Cu$_7$Mg$_5$O$_{16}$ (Cmm2) by ML-r2SCAN -> total density of states (TDOS) at E$_F$ 0.196 per eV per atom
Fr$_2$Te (Fm$\bar{3}$m) by ML-r²SCAN+rVV10 and r²SCAN -> polaronic electron mass 0.368 m₀